Surrogate-model predictions

We ran ML-estimated r2SCAN+rVV10 on cubic LaNi2(110) on a tetragonal TiAl(101) substrate and found that its work of separation is 3.15 J m⁻². When cubic BaNbO3(111) on a hexagonal La(0001) substrate is calculated with ML-estimated r2SCAN+rVV10, the work of separation is 2.15 J m⁻². We ran ML-estimated r2SCAN+rVV10 on tetragonal NbP(001) on a hexagonal Ho(0001) substrate and found that its work of separation is 3.7 J m⁻². We ran ML-estimated r2SCAN+rVV10 on hexagonal Mo2GaC(10-12) on a hexagonal MoTe2(0001) substrate (remark: this method failed a lab check: work of separation) and found that its work of separation is 0.94 J m⁻². When cubic SrTiO3(110) on a tetragonal Ga2Te5(101) substrate is calculated with ML-estimated r2SCAN+rVV10, the work of separation is 0.85 J m⁻². When B32 LiGa(100) on a cubic YSb(100) substrate is calculated with ML-estimated r2SCAN+rVV10, the work of separation is 1.09 J m⁻². We ran ML-estimated r2SCAN+rVV10 on hexagonal Ti(10-10) on an orthorhombic Ca2Sn(001) substrate (remark: this method failed a lab check: work of separation) and found that its work of separation is 1.91 J m⁻². We ran ML-estimated r2SCAN+rVV10 on orthorhombic ZrGe2(010) on a defect chalcopyrite ZnAl2Se4(100) substrate (remark: this method failed a lab check: work of separation) and found that its work of separation is 1.01 J m⁻². We ran ML-estimated r2SCAN+rVV10 on cubic NbC(100) on a tetragonal Zr2Ni(110) substrate and found that its work of separation is 3.1 J m⁻². When Cu3Au-type VIr3(111) on a tetragonal Nb3Si2(110) substrate is calculated with ML-estimated r2SCAN+rVV10, the work of separation is 5.18 J m⁻². We ran ML-estimated r2SCAN+rVV10 on tetragonal CrO2(100) on a tetragonal YSi2(001) substrate and found that its work of separation is 2.06 J m⁻². When P63/mmc Pt2Si3(10-10) on I4/mcm CuAl2(101) is calculated with ML-estimated r2SCAN+rVV10, the work of separation is 2.29 J m⁻². We ran ML-estimated r2SCAN+rVV10 on C2/m SrBi2O4(100) on Pnma BaCeO3(001) and found that its work of separation is 0.52 J m⁻². When hexagonal PtSn(10-11) on a monoclinic Ni5Ge3(110) substrate is calculated with ML-estimated r2SCAN+rVV10, the work of separation is 2.59 J m⁻². We ran ML-estimated r2SCAN+rVV10 on rhombohedral perovskite LaCuO3(01-12) on a C11b TaNi2(112) substrate and found that its work of separation is 6.15 J m⁻². We ran ML-estimated r2SCAN+rVV10 on orthorhombic ZrGe2(010) on a cubic CuCl(110) substrate (remark: this method failed a lab check: work of separation) and found that its work of separation is 1.43 J m⁻².